Surrogate-model predictions

Within ML-predicted r2SCAN+rVV10, rutile RuO2(100) on top of cubic SrHg(110) is found to have a work of separation W_sep of 2.61 J m⁻². bcc V(100) on top of cubic CsHgF3(100) was studied in ML-predicted r2SCAN+rVV10 (remark: this method failed a lab check: work of separation), where its work of separation W_sep equals 4.29 J m⁻². orthorhombic CoGe2(111) on top of cubic AlP(100) was studied in ML-predicted r2SCAN+rVV10 (remark: this method failed a lab check: work of separation), where its work of separation W_sep equals 1.53 J m⁻². Within ML-predicted r2SCAN+rVV10, rock-salt NaI(100) on top of cubic Li3Sb(100) is found to have a work of separation W_sep of 0.56 J m⁻². Within ML-predicted r2SCAN+rVV10, C2/m Ni3Sn4(001) on Fm-3m Cu(100) is found to have a work of separation W_sep of 2.44 J m⁻². orthorhombic HfSi2(021) on top of monoclinic ZrSe3(001) was studied in ML-predicted r2SCAN+rVV10 (remark: this method failed a lab check: work of separation), where its work of separation W_sep equals 0.75 J m⁻². orthorhombic YFeO3(001) on top of mullite-type Bi2Al4O9(010) was studied in ML-predicted r2SCAN+rVV10, where its work of separation W_sep equals 0.89 J m⁻². Pd(001) in contact with rock salt-type LiCl(110) was studied in ML-predicted r2SCAN+rVV10 (remark: this method failed a lab check: a work of adhesion's change between two substrates), where its work of separation W_sep equals 0.76 J m⁻².